* C6H6AgCuO4 (space group P2_1/c, #14): ML-r2SCAN+rVV10 Young's modulus 26.4 GPa
* ClVGe2 (space group Immm, #71): ML-DFT (r2SCAN) bandgap calculated with spin–orbit coupling (SOC) 0.02 eV
* YNiSbO (space group P4/nmm, #129): ML-DFT (r2SCAN) formation energy E_f calculated with spin–orbit coupling (SOC) -1.86 eV per atom
* CsNaGaPdF9 (space group P3m1): ML-r2SCAN shifted to the HSE06 gap photovoltaic efficiency limit of a 0.5 μm film from direct optical transitions 0.1 %
* Mg5Zr3V3Cd3Rh6 (space group P4/mmm, #123): ML-DFT (r2SCAN) absorptive part of the interband relative permittivity at 0.5 eV 58
* RuTa3Te8 (space group Imm2): ML-r2SCAN+rVV10 density 8.55 g/cc
* AlV2Se4 (space group Fd-3m, #227): ML-r2SCAN+rVV10 luminous transmittance of a 10 nm thick film 71.3 %
* Lu2NiO4 (space group Fd-3m, #227): ML-r2SCAN+U ferromagnetic stabilization energy relative to the lowest competing magnetic order -4 meV per magnetic atom
* PtLaRh2 (space group P4/mmm): ML-DFT (r2SCAN) TD 286 K
* Na2Sc2ZrSe4 (space group R3m, #160): ML-DFT (r2SCAN) absorptive part of the interband relative permittivity at 3 eV 2.99
* Lu2Mo2Ge2O (space group I4/mmm): ML-DFT (r2SCAN) (remark: probably metallic, and in good metals electrons carry most of the heat) minimum lattice thermal conductivity κ_min 0.821 W/(m K)
* SrNiSO6 (space group P312, #149): ML-r2SCAN+U maximum e31,f 0.60 C/m2
* Y6Al5Sn (space group Immm, #71): ML-DFT (r2SCAN) reflection dip wavelength λ_dip 472 nm
* Fr3Os2O8 (space group R-3m, #166): ML-DFT (r2SCAN) maximum local magnetic moment 0.368 Bohr magnetons
* BaY4In5 (space group P4/mmm): ML-DFT (r2SCAN) vm 2.05 km/s
* SrMgSn15O26 (space group P21/c), at 300 K: ML-DFT (r2SCAN) κph with boundary scattering for 100 nm grains 1.70 W/(m K)